Compound  Symmetry  Theory  Elastic modulus c11 [GPa]
monoclinic FeRu(PO4)2  P21, monoclinic  ML-r²SCAN+U  141
CuAsTe2  Pnma  ML-r²SCAN+rVV10  61
tetragonal Zr6NiP2  I4/mmm, tetragonal  ML-r2SCAN  221
orthorhombic Ca2YInSe5  Cmc21, orthorhombic  ML-r2SCAN  99
tetragonal InZr2Pt2  P4/mbm, tetragonal  ML-r2SCAN  224
Ti8GaMg3  P4/mmm  ML-r2SCAN  169
triclinic Dy2YSc3S9  P1, triclinic  ML-r2SCAN  127
tetragonal Sc2Cu4Zn3In  P-4m2, tetragonal  ML-r2SCAN  115